# A fitted model's guesses for materials that may not exist (not first-principles results)

Crystal & Space group & Functional & Rigidity modulus [GPa] \\
\hline
tetragonal Na5TbMo4O16 & I41/a & ML-DFT-r2SCAN & 25 \\
trigonal Ba3HfSi2O9 & P-3m1 & ML-DFT-r2SCAN & 111 \\
Ti4Ga5Sn2BiAu4 & P63mc & ML-DFT-r2SCAN & 38 \\
rhombohedral ordered ScAs0.5P0.5 & R-3m & ML-DFT-r2SCAN & 65 \\